Estimated by a model fitted to DFT

Crystal  Case  Functional  Result
germanium  beryllium interstitial next to an extra, interstitial oxygen atom  ML-estimated HSE06  binding energy (positive if they attract) (Fermi level at mid-gap) 0.65 eV
zinc-blende InP  Ag on In's site next to Sb on In's site  ML-estimated HSE06  binding energy of the 0 complex 1.16 eV
θ-Al2O3  complex of Sr on the Al site and Te at an O site  estimated HSE06  binding energy (positive if they attract) (Fermi level at the conduction band's bottom) 0.5 eV
hafnon (HfSiO4)  single Hf vacancy adjacent to the Re-on-Hf substitution  surrogate HSE06  complex binding energy for total charge -6 -1.94 eV